# Machine-learning estimates (not calculations)

Calculations on In0.5Ga0.5P/GaSb on Ge(110) with ML-HSE06+SOC (remark: this method failed a lab check) yield a band offset VBM(In₀.₅Ga₀.₅P) − VBM(GaSb) of -1.6 eV.